Surrogate-model predictions for materials that may not exist (not calculations):

amorphous Ge<sub>7</sub>Te<sub>86</sub>Se<sub>7</sub> (at.%) was studied in ML-r2SCAN+rVV10 (remark: a learned potential made the glass), where its Young's modulus equals 18.7 GPa.
the Cu<sub>3</sub>InSc<sub>3</sub>Li<sub>12</sub> (001) surface [#1] was studied in ML-r²SCAN, where its work function equals 2.94 eV.